Q: What does ML-r2SCAN give for Ta12WO33 (space group C2)?
A: The hole mass is 7.0 m_e.

Q: What does ML-r2SCAN+rVV10 give for Cd<sub>2</sub>ZrOSe<sub>3</sub> (space group Immm)?
A: The hole mass is 0.53 m_e.

Task: estimate the ML-r2SCAN+rVV10 result for CuGaAl<sub>4</sub>Se<sub>8</sub> (space group Cmmm).
Answer: hole mass 1.26 m_e

Q: What does ML-r2SCAN give for CuSiTeO<sub>6</sub> (space group C2/c)?
A: The hole mass is 5.3 m_e.

Q: What does ML-r2SCAN give for K<sub>2</sub>Se<sub>2</sub>O<sub>7</sub> (space group C2/c)?
A: The hole mass is 19.6 m_e.

Q: What does ML-r2SCAN+U give for NbFe<sub>3</sub>W<sub>2</sub>O<sub>12</sub> (space group P-1)?
A: The hole mass is 18.9 m_e.

Task: estimate the ML-r2SCAN result for MgSiO<sub>3</sub> (space group Pnma).
Answer: hole mass 2.27 m_e

Task: estimate the ML-r2SCAN result for NaMgIrH6 (space group P4/nmm).
Answer: hole mass 4.2 m_e

Q: What does ML-r2SCAN+rVV10 give for K<sub>4</sub>SrNpBi<sub>2</sub>Pb<sub>2</sub>Se<sub>10</sub> (space group P-1)?
A: The hole mass is 1.43 m_e.

Q: What does ML-r2SCAN give for SrGeRuO<sub>5</sub> (space group C2/c)?
A: The hole mass is 2.02 m_e.

Q: What does ML-r2SCAN+U give for Y<sub>2</sub>NiSnO<sub>6</sub> (space group R3)?
A: The hole mass is 6.8 m_e.

Q: What does ML-r2SCAN+rVV10 give for C<sub>10</sub>H<sub>17</sub>SO<sub>3</sub> (space group P2<sub>1</sub>)?
A: The hole mass is 12.2 m_e.